Values estimated by a neural network (not calculations).

| Compound | Symmetry | Theory | Bulk modulus [GPa] |
|---|---|---|---|
| Y4NiS3 | R-3m | ML-r²SCAN | 86 |
| La2RuZnC | P4/mmm | ML-r²SCAN | 93 |